Estimates from a network trained on simulations for possibly hypothetical materials (not calculations):

[ML-r²SCAN with HSE06's shift] amorphous Zr63Hf26Sc11 oxide (remark: a learned potential made the glass; this method failed a lab check): predicted E_g (Tauc) = 5.15 eV
[ML-r²SCAN with HSE06's shift] a-Al0.67Sr0.25La0.08O1.375 (remark: a learned potential made the glass; this method failed a lab check): predicted E_g (Tauc) = 5.68 eV
[ML-r²SCAN with HSE06's shift] a-Hf0.61Si0.19Zr0.12La0.08O1.96 (remark: a learned potential made the glass; this method failed a lab check): predicted E_g (Tauc) = 5.57 eV
[ML-r²SCAN with HSE06's shift] amorphous Sn47Se46Zn7 oxide (remark: a learned potential made the glass; this method failed a lab check): predicted E_g (Tauc) = 3.29 eV
[ML-r²SCAN with HSE06's shift] a-La0.45Al0.29Nb0.13Ge0.13O1.695 (remark: a learned potential made the glass; this method failed a lab check): predicted E_g (Tauc) = 4.95 eV
[ML-r²SCAN with HSE06's shift] a-Ag0.06Sb0.39Se0.55 (remark: a learned potential made the glass; this method failed a lab check): predicted E_g (Tauc) = 1.20 eV
[ML-r²SCAN with HSE06's shift] amorphous Ti61Zr28Ta11 oxide (remark: a learned potential made the glass; this method failed a lab check): predicted E_g (Tauc) = 4.15 eV
[ML-r²SCAN with HSE06's shift] a-Al0.82La0.14Si0.04O1.52 (remark: a learned potential made the glass; this method failed a lab check): predicted E_g (Tauc) = 6.32 eV
[ML-r²SCAN with HSE06's shift] amorphous Hf90Y7Sc3 oxide (remark: a learned potential made the glass; this method failed a lab check): predicted E_g (Tauc) = 5.47 eV
[ML-r²SCAN with HSE06's shift] a-Ge0.15Sb0.57Se0.28 (remark: a learned potential made the glass; this method failed a lab check): predicted E_g (Tauc) = 0.30 eV
[ML-r²SCAN with HSE06's shift] amorphous Si84Zr16 oxide (remark: a learned potential made the glass; this method failed a lab check): predicted E_g (Tauc) = 6.11 eV
[ML-r²SCAN with HSE06's shift] a-Sn0.85Al0.12Ge0.03O1.94 (remark: a learned potential made the glass; this method failed a lab check): predicted E_g (Tauc) = 2.36 eV
[ML-r²SCAN with HSE06's shift] amorphous Si53Ba30Mg17 oxynitride with 43% N (remark: a learned potential made the glass; this method failed a lab check): predicted E_g (Tauc) = 4.12 eV
[ML-r²SCAN with HSE06's shift] a-Sb0.07Se0.93 (remark: a learned potential made the glass; this method failed a lab check): predicted E_g (Tauc) = 1.35 eV
[ML-r²SCAN with HSE06's shift] a-As0.38Sb0.62 (remark: a learned potential made the glass; this method failed a lab check): predicted E_g (Tauc) = 0.32 eV
[ML-r²SCAN with HSE06's shift] a-Ti0.35La0.34Ta0.22W0.09O2.03 (remark: a learned potential made the glass; this method failed a lab check): predicted E_g (Tauc) = 4.36 eV